A fitted model's guesses for possibly hypothetical materials.

Mg$_{3}$RhIr [Cmcm], neutral Mg monovacancy (V$_\text{Mg}$), in the magnesium-rich limit / ML-DFT-PBEsol / ΔE$_{f}$ 2.10 eV
Sc2CdS4 [Fd-3m], neutral S vacancy, S-rich / ML-DFT-r2SCAN / ΔE$_{f}$ 3.37 eV
Ta$_{3}$Fe$_{4}$B$_{9}$Rh$_{2}$ [Amm2], neutral B monovacancy (V$_\text{B}$), in the boron-rich limit / ML-DFT-r2SCAN / ΔE$_{f}$ 0.42 eV
BaLu$_{2}$O$_{4}$ [Pnma], neutral O monovacancy (V$_\text{O}$), in the oxygen-rich limit / ML-DFT-r2SCAN / ΔE$_{f}$ 6.98 eV
ZnHf$_{4}$N$_{3}$ [P6$_{3}$/mmc], neutral N monovacancy (V$_\text{N}$), in the nitrogen-rich limit / ML-DFT-r2SCAN / ΔE$_{f}$ 3.60 eV
Rb$_{4}$Cu$_{2}$HgO$_{4}$ [Pbam], neutral O monovacancy (V$_\text{O}$), in the oxygen-rich limit / ML-r2SCAN+U / ΔE$_{f}$ 3.00 eV
RbBa$_{2}$V$_{4}$Si$_{8}$O$_{24}$ [C2/m], neutral Rb monovacancy (v$_\text{Rb}$), in the rubidium-rich limit / ML-DFT-r2SCAN / ΔE$_{f}$ 2.06 eV
B4C [Cmc21], neutral B vacancy, B-rich / ML-DFT-r2SCAN / ΔE$_{f}$ 3.32 eV
Mo$_{2}$SiO$_{5}$ [P2$_{1}$/c], neutral Si monovacancy (V$_\text{Si}$), in the silicon-rich limit / ML-DFT-r2SCAN / ΔE$_{f}$ 6.03 eV
CaPtAs [P$\bar{6}$m2], neutral Pt monovacancy (V$_\text{Pt}$), in the platinum-rich limit / ML-r2SCAN+rVV10 / ΔE$_{f}$ 1.22 eV
Ba$_{4}$NAs$_{2}$ [P$\bar{6}$2m], neutral Ba monovacancy (V$_\text{Ba}$), in the barium-rich limit / ML-DFT-r2SCAN / ΔE$_{f}$ 2.96 eV
Sr$_{4}$MgAg$_{3}$ [Pmm2], neutral Mg monovacancy (V$_\text{Mg}$), in the magnesium-rich limit / ML-DFT-PBEsol / ΔE$_{f}$ 0.47 eV
CuAlSeS [I2$_{1}$2$_{1}$2$_{1}$], neutral Se monovacancy (V$_\text{Se}$), in the selenium-rich limit / ML-DFT-r2SCAN / ΔE$_{f}$ 3.40 eV
Hf$_{11}$Sn$_{2}$P$_{2}$N$_{5}$ [P3], neutral N monovacancy (V$_\text{N}$), in the nitrogen-rich limit / ML-DFT-r2SCAN / ΔE$_{f}$ 3.52 eV
Ba$_{2}$AuIn$_{5}$ [Amm2], neutral Au monovacancy (V$_\text{Au}$), in the gold-rich limit / ML-DFT-r2SCAN / ΔE$_{f}$ 1.33 eV
Rb2HgB9Se9 [P-1], neutral B vacancy, B-rich / ML-DFT-r2SCAN / ΔE$_{f}$ 1.93 eV